Estimates for ideal, clean interfaces

{"compound": "Pnma IrGe(001) on P2/c YTaO4(001)", "method": "ML-estimated r²SCAN+rVV10", "remark": "this method failed a lab check: work of separation", "work of separation (WoS) [J/m2]": 0.99}